Machine-learning estimates, not calculations

## Pm-3m LaZn(110) on Fm-3m AgBr(100)
estimated r²SCAN+rVV10 results
remark: this method failed a lab check: work of separation
W<sub>sep</sub>: 1.7 J/m^2

## titanium aluminide (001) (P4/mmm)/scandium digermanide (021) (Cmcm) stack
estimated r²SCAN+rVV10 results
W<sub>sep</sub>: 3.57 J/m^2

## Pm-3m LuPd(110) on I4/mmm ZrAl3(001)
estimated r²SCAN+rVV10 results
W<sub>sep</sub>: 2.68 J/m^2

## bismuth(0001)/hafnium carbide (001) interface
estimated r²SCAN+rVV10 results
remark: this method has passed no lab check, and failed one on pairs that react
W<sub>sep</sub>: 0.75 J/m^2

## silver(111) (Fm-3m)/iridium(110) (Fm-3m) stack
estimated r²SCAN+rVV10 results
W<sub>sep</sub>: 3.18 J/m^2

## Pm-3m YbHg(110) on I222 Ag2BaSnS4(100)
estimated r²SCAN+rVV10 results
remark: this method failed a lab check: work of separation
W<sub>sep</sub>: 1.4 J/m^2

## I4/mmm SrGa4(101) on Fm-3m Al(110)
estimated r²SCAN+rVV10 results
W<sub>sep</sub>: 1.52 J/m^2

## indium monoselenide (0001) (P6<sub>3</sub>/mmc)/RbYS<sub>2</sub>(0001) (R-3m) stack
estimated r²SCAN+rVV10 results
W<sub>sep</sub>: 0.23 J/m^2

## zirconium monosulfide (001) (P4/nmm)/K<sub>2</sub>PtS<sub>2</sub>(001) (Immm) stack
estimated r²SCAN+rVV10 results
remark: this method failed a lab check: work of separation
W<sub>sep</sub>: 0.28 J/m^2

## aluminum phosphide (110) (F-43m)/La<sub>4</sub>Ti<sub>3</sub>O<sub>12</sub>(0001) (R-3) stack
estimated r²SCAN+rVV10 results
W<sub>sep</sub>: 0.73 J/m^2

## P42/mnm CoGa3(100) on F-43m CdTe(110)
estimated r²SCAN+rVV10 results
remark: this method failed a lab check: work of separation
W<sub>sep</sub>: 0.93 J/m^2

## titanium(0001) (P6<sub>3</sub>/mmc)/cadmium diphosphide (110) (Pna2<sub>1</sub>) stack
estimated r²SCAN+rVV10 results
remark: this method failed a lab check: work of separation
W<sub>sep</sub>: 3.01 J/m^2

## Cu<sub>3</sub>Sn(001) (Pmmn)/tricalcium tungstate (001) (P2<sub>1</sub>/c) stack
estimated r²SCAN+rVV10 results
remark: this method failed a lab check: work of separation
W<sub>sep</sub>: 0.92 J/m^2

## trichromium silicide (100) (Pm-3n)/tantalum monoboride (111) (Cmcm) stack
estimated r²SCAN+rVV10 results
W<sub>sep</sub>: 4.8 J/m^2

## LaRh<sub>2</sub>(111) (Fd-3m)/NbGa<sub>3</sub>(101) (I4/mmm) stack
estimated r²SCAN+rVV10 results
W<sub>sep</sub>: 3 J/m^2

## Rh(001) on Sr2TiO4(001) (K2NiF4 structure)
estimated r²SCAN+rVV10 results
remark: this method failed a lab check: a work of adhesion's change between two substrates
W<sub>sep</sub>: 1.26 J/m^2

## platinum(111)/lanthanum aluminate (11−20) interface
estimated r²SCAN+rVV10 results
remark: this method failed a lab check: a work of adhesion's change between two substrates
W<sub>sep</sub>: 1.29 J/m^2

## indium(101) (I4/mmm)/thulium oxysulfide (01-11) (P-3m1) stack
estimated r²SCAN+rVV10 results
remark: this method failed a lab check: work of separation
W<sub>sep</sub>: 0.78 J/m^2

## Fm-3m PtSn2(110) on Fm-3m Na2Se(110)
estimated r²SCAN+rVV10 results
remark: this method failed a lab check: work of separation
W<sub>sep</sub>: 0.81 J/m^2

## NbAu<sub>2</sub>(11-20) (P6/mmm)/copper zinc germanium sulfide (001) (I-42m) stack
estimated r²SCAN+rVV10 results
remark: this method failed a lab check: work of separation
W<sub>sep</sub>: 1.35 J/m^2

## cobalt(0001)/Mo-terminated trimolybdenum silicide (110) interface
estimated r²SCAN+rVV10 results
remark: this method has passed no lab check, and failed one on pairs that react
W<sub>sep</sub>: 4.44 J/m^2

## tantalum nitride (11-20) (P-6m2)/barium triselenide (101) (P-42<sub>1</sub>m) stack
estimated r²SCAN+rVV10 results
remark: this method failed a lab check: work of separation
W<sub>sep</sub>: 2.67 J/m^2

## potassium magnesium hydride (110) (Pm-3m)/aluminum phosphide (100) (F-43m) stack
estimated r²SCAN+rVV10 results
W<sub>sep</sub>: 1.15 J/m^2

## tungsten(100) (Im-3m)/Ru<sub>2</sub>B<sub>3</sub>(10-10) (P6<sub>3</sub>/mmc) stack
estimated r²SCAN+rVV10 results
W<sub>sep</sub>: 5.76 J/m^2

## scandium monogermanide (010) (Cmcm)/YAg(100) (Pm-3m) stack
estimated r²SCAN+rVV10 results
W<sub>sep</sub>: 2.22 J/m^2

## palladium(001)/magnesium titanate (0001) interface
estimated r²SCAN+rVV10 results
remark: this method failed a lab check: a work of adhesion's change between two substrates
W<sub>sep</sub>: 1.01 J/m^2

## bismuth ruthenate (111) (Fd-3m)/cesium hexachloroplumbate(IV) (111) (Fm-3m) stack
estimated r²SCAN+rVV10 results
remark: this method failed a lab check: work of separation
W<sub>sep</sub>: 1.22 J/m^2

## P4/mmm PdHg(101) on P-3m1 Ho2O2Se(01-11)
estimated r²SCAN+rVV10 results
remark: this method failed a lab check: work of separation
W<sub>sep</sub>: 0.84 J/m^2

## Zr<sub>2</sub>Ni(110) (I4/mcm)/thallium bismuth telluride (01-12) (R-3m) stack
estimated r²SCAN+rVV10 results
remark: this method failed a lab check: work of separation
W<sub>sep</sub>: 2.31 J/m^2

## Pnma Pd3B(001) on Fm-3m K2Pt(110)
estimated r²SCAN+rVV10 results
remark: this method failed a lab check: work of separation
W<sub>sep</sub>: 1.65 J/m^2

## Fm-3m Pd(100) on F-43m CdS(100)
estimated r²SCAN+rVV10 results
remark: this method failed a lab check: work of separation
W<sub>sep</sub>: 2.42 J/m^2

## R-3 BiI3(0001) on P63mc ZnS(0001)A [4H polytype]
estimated r²SCAN+rVV10 results
W<sub>sep</sub>: 0.56 J/m^2